Values estimated by a neural network for known or invented materials (not calculations).

Q: What does ML-r2SCAN give for Li5Al2Co2Au3F22 in Cmc21?
A: The hole mass is 23.0 m_e.

Q: What does ML-r2SCAN+rVV10 give for P13H24C6N4O7 in P21/c?
A: The hole mass is 8.3 m_e.

Q: What does ML-r2SCAN+rVV10 give for palladium gallium selenide (PdGa2Se4) in P21/c?
A: The hole mass is 1.53 m_e.

Q: What does ML-r2SCAN+rVV10 give for GaSiAsSe in R3m?
A: The hole mass is 0.34 m_e.

Q: What does ML-r2SCAN+rVV10 give for CsBa2NaSbAs in Pnma?
A: The hole mass is 1.04 m_e.

Task: estimate the ML-HSE06 with spin-orbit coupling where it matters, averaged at 300 K, over all directions result for MgSi2Te3 in Cc.
Answer: mean hole mass in HSE06 0.63 mₑ

Q: What does ML-r2SCAN give for copper magnesium sulfide (Cu2Mg11S12) in R-3m?
A: The hole mass is 2.12 m_e.

Q: What does ML-r2SCAN give for IrSbS in P213?
A: The hole mass is 0.52 m_e.

Q: What does ML-r2SCAN+rVV10 give for KPrSiSe4 in P21?
A: The hole mass is 0.90 m_e.

Q: What does ML-r2SCAN+rVV10 give for bismuth manganese hafnium sulfide (Bi2MnHfS6) in P4/mnc?
A: The hole mass is 1.64 m_e.

Task: estimate the ML-r2SCAN result for zinc nitride fluoride in I41/amd.
Answer: hole mass 1.06 m_e

Task: estimate the ML-r2SCAN+rVV10 result for rubidium magnesium fluoride (Rb4MgF6) in R-3c.
Answer: hole mass 26.2 m_e

Q: What does ML-r2SCAN give for ZnInAsSe in I212121?
A: The hole mass is 0.43 m_e.

Task: estimate the ML-r2SCAN+U result for scandium chromium fluoride (ScCrF5) in C2/c.
Answer: hole mass 11.2 m_e

Q: What does ML-r2SCAN+rVV10 give for Fr6Na4AsBr3O6 in F-43m?
A: The hole mass is 9.4 m_e.

Q: What does ML-r2SCAN give for ZrTeO5 in C2/c?
A: The hole mass is 1.95 m_e.

Q: What does ML-r2SCAN give for Cd4SiS6 in Cc?
A: The hole mass is 1.55 m_e.

Q: What does ML-r2SCAN+U give for BaMoSO6 in C2?
A: The hole mass is 8.5 m_e.

Task: estimate the ML-r2SCAN result for magnesium tin fluoride (MgSn2F6) in P21/c.
Answer: hole mass 3.7 m_e

Q: What does ML-r2SCAN give for LuGeO2S in Cmcm?
A: The hole mass is 1.13 m_e.

Task: estimate the ML-r2SCAN+rVV10 result for Cs2TaSBr5 in I4mm.
Answer: hole mass 1.82 m_e

Q: What does ML-r2SCAN give for yttrium oxyorthogermanate in I4cm?
A: The hole mass is 2.32 m_e.

Task: estimate the ML-r2SCAN result for Na2MgGeSe4 in I-42m.
Answer: hole mass 1.08 m_e

Q: What does ML-r2SCAN give for KSm2TlMo4O16 in P21?
A: The hole mass is 6.1 m_e.